Estimates, from a fitted model

Columns: ML-estimated a lattice parameter [Å]; ML-estimated formation enthalpy [eV/atom]
Y4Ge6Rh7 [Im-3m] = 8.14 -0.98
NaPAg2F6 [Fm-3m] = 8.13 -2.20
SnCsICl2 [Pm-3m] = 5.434 -1.42
TiSr2Cl2O3 [P4/nmm] = 4.069 -3.18
HfBRh3 [Pm-3m] = 4.035 -0.83
Rh12Y2As7 [P63/m] = 7.90 -0.72
TbBPt3 [Pm-3m] = 4.084 -0.89
AgAlSc4S8 [F-43m] = 10.31 -1.80